According to ML-r2SCAN, Ag2Zn3F8 (C2/m) has an electronic dipole polarizability of 14.3 Å³ per formula unit.
According to ML-r2SCAN and r2SCAN+rVV10, CoAlSe₃ (No. 160) has an electronic dipole polarizability of 19.2 Å³ per formula unit.
At the ML-r2SCAN and r2SCAN+rVV10 level, NaInGeSe₄ (No. 82) shows an electronic dipole polarizability of 27.9 Å³ per formula unit.
At the ML-HSE06 level, TlGe52Bi (R3m) shows an electronic dipole polarizability of 63.3 Å³ per formula unit.